Task: estimate the ML-HSE result for glassy Ge0.26Si0.34Te0.11S0.29 (remark: a learned potential made the glass).
Answer: predicted E_gap (excl. tail states) 1.85 eV